Estimates, from a fitted model

For each compound: ML-estimated Debye temperature Θ_D [kelvin]; ML-estimated thermal conductivity [W/(m K)]; ML-estimated enthalpy of formation [eV atom⁻¹]; ML-estimated incompressibility [GPa]
LuCuGe: 330, 9.2, -0.64, 101
AsLuRh (No. 216): 234, 6.4, -1.14, 134
SrBaLaO4: 330, 1.32, -3.20, 85